Surrogate-model predictions

Crystal	Case	Theory	Pairing energy (neutral pair from neutral constituents, isolated defects minus complex) [eV]
AlN	Se-on-N substitution paired with a Fe-on-Al substitution	surrogate HSE	3.15